Machine-learning estimates, not calculations

When a tetragonal MgF₂(101)/tetragonal HfO₂(100) stack is calculated with ML-predicted r2SCAN+rVV10, the W_sep is 1.27 J/m².
We ran ML-predicted r2SCAN+rVV10 on I4/mmm Ba4As2O(110) on I-42m Cu2CdSnTe4(101) and found that its W_sep is 1.1 J/m².
We ran ML-predicted r2SCAN+rVV10 on a hexagonal Ru(0001)/fcc Cu(110) stack and found that its W_sep is 3.64 J/m².
We ran ML-predicted r2SCAN+rVV10 on a tetragonal Mn₂Au(103)/hexagonal Zr(0001) stack and found that its W_sep is 3.35 J/m².
When a NaTl-type LiGa(111)/cubic Cs₂SnCl₆(111) stack is calculated with ML-predicted r2SCAN+rVV10 (remark: this method failed a lab check: work of separation), the W_sep is 1.13 J/m².
We ran ML-predicted r2SCAN+rVV10 on a cubic Rb₂TeCl₆(111)/trigonal BiPO₄(101̄0) stack and found that its W_sep is 0.3 J/m².
When Pbcn W2C(010) on Pnma TcP3(100) is calculated with ML-predicted r2SCAN+rVV10 (remark: this method failed a lab check: work of separation), the W_sep is 3.71 J/m².
When a fcc Pt(110)/TiO₂(112) (I4₁/amd) stack is calculated with ML-predicted r2SCAN+rVV10 (remark: this method failed a lab check: work of separation), the W_sep is 1.22 J/m².
When a 1T-PdTe₂(0001)/hexagonal MoS₂(0001) stack is calculated with ML-predicted r2SCAN+rVV10 (remark: this method failed a lab check: work of separation), the W_sep is 0.32 J/m².
When a tetragonal SnO(001)/orthorhombic FeSe₂(101) stack is calculated with ML-predicted r2SCAN+rVV10, the W_sep is 0.33 J/m².
We ran ML-predicted r2SCAN+rVV10 on a trigonal Te(101̄0)/tetragonal LaOF(001) stack and found that its W_sep is 0.3 J/m².
When a tetragonal Si₃Ge(210) [diamond structure (310)]/monoclinic As₂S₃(010) stack is calculated with ML-predicted r2SCAN+rVV10, the W_sep is 0.98 J/m².
We ran ML-predicted r2SCAN+rVV10 on a cubic HfO₂(111)/orthorhombic SrCaGe(001) stack and found that its W_sep is 0.95 J/m².
When a trigonal Ti₂O(011̄1)/monoclinic SrGa₄O₇(110) stack is calculated with ML-predicted r2SCAN+rVV10 (remark: this method failed a lab check: work of separation), the W_sep is 2.12 J/m².
When a monoclinic Nb₂O₅(100)/hexagonal perovskite Ba₅Ta₄O₁₅(0001) stack is calculated with ML-predicted r2SCAN+rVV10, the W_sep is 0.59 J/m².
When a tetragonal Ni₃P(110)/monoclinic CuAl(112̄) stack is calculated with ML-predicted r2SCAN+rVV10, the W_sep is 2.74 J/m².